# ML estimates for possibly hypothetical materials

ML-r2SCAN meta-GGA predicts that Cu₆AuAl₂ in Pmm2 has a volume of 12.7 Å³/atom.
ML-r²SCAN+U gives TcAlW2O8 in P-1 a volume of 10.5 Å³/atom.